Estimates, from a fitted model

compound | ML-estimated band gap [electron volts]
SrSm2Te4: 1.43
Na2V6O13: 1.26
KGd2Cu0.95Ag0.05S4: 2.02
Zn0.1Be0.9S: 4.26
PbI4 (lead(IV) iodide): 1.64
NaH2BiCl6: 3.50
Cd0.55Al0.45Sb0.42Te0.58: 1.75
H2Ge6O13: 4.93
Sn0.52Fe0.48Se: 0.59
Cu2Zn0.92Cd0.08SnS4: 1.50
K2.85Au0.15As: 0.93
K2YMnO6: 1.39
Sm2S0.02Se0.98O2: 3.47
MoO(AsO4): 2.64
Rb2HCl3: 7.63
VRh2S4: 0.52
GaGeLiSe4: 2.44
K0.88Tl0.1CrTe0.4S1.6: 1.31
NaSm0.8Lu0.2S2: 3.51
CdIn0.3Ga1.7S4: 3.29
CaCu2SnSe4: 1.50
Ce2SN2 (I4/mmm, No. 139): 1.79
Cu1.97Zn0.98Ge0.09Si0.9021Sn0.0279Se4: 1.95
F2: 6.13
Ag1.9Cd0.1O: 1.56
RbPCoO4: 4.00
Ca10Ge16Rh6O51: 2.58
SrLaNaTe3: 2.40
RbPS2 (P21/c): 2.82
Na2.92Li0.08N (P6/mmm, No. 191): 1.19
Sb2Se1.49S1.51: 1.38
Hf2N2O: 2.90